Surrogate-model predictions

* Fm-3m Al(100) on Fd-3m ZrW2(111): surrogate r2SCAN+rVV10 W_sep 4.7 J/m²
* YPd3(100)/MgSb2O6(100): surrogate r2SCAN+rVV10 (remark: this method failed a lab check: work of separation) W_sep 2.7 J/m²
* Ni(100)/Ba2ZnBi2(110): surrogate r2SCAN+rVV10 (remark: this method failed a lab check: work of separation) W_sep 1.5 J/m²
* Pmmn CuTe(001) on Immm Sr2PdO3(101): surrogate r2SCAN+rVV10 (remark: this method failed a lab check: work of separation) W_sep 0.6 J/m²
* I4/mmm In(001) on Pca21 ZrO2(100): surrogate r2SCAN+rVV10 (remark: this method failed a lab check: work of separation) W_sep 0.4 J/m²
* LaS(100)/AuZn(100): surrogate r2SCAN+rVV10 W_sep 1.7 J/m²
* VTc(100)/ErMg(110): surrogate r2SCAN+rVV10 W_sep 3.6 J/m²
* Ti3InN(100)/Mo3Si(110): surrogate r2SCAN+rVV10 W_sep 4.2 J/m²
* NiAl(110)/AuSn(10-10): surrogate r2SCAN+rVV10 W_sep 1.8 J/m²
* ScGe2(010)/Al(111): surrogate r2SCAN+rVV10 W_sep 1.9 J/m²
* TaN(10-11) [P-6m2]/CoGe2(201): surrogate r2SCAN+rVV10 W_sep 3.8 J/m²
* LaPt2(111)/Cs2P3(001): surrogate r2SCAN+rVV10 (remark: this method failed a lab check: work of separation) W_sep 1 J/m²
* PbS(100)/TmNiSb(110): surrogate r2SCAN+rVV10 W_sep 1.4 J/m²
* VN(100)/BiInO3(110): surrogate r2SCAN+rVV10 (remark: this method failed a lab check: work of separation) W_sep 0.9 J/m²
* VB2(10-12)/BaZnO2(01-12): surrogate r2SCAN+rVV10 (remark: this method failed a lab check: work of separation) W_sep 2.2 J/m²
* Fm-3m DyH2(110) on F-43m LiAlSi(110): surrogate r2SCAN+rVV10 (remark: this method failed a lab check: work of separation) W_sep 1.3 J/m²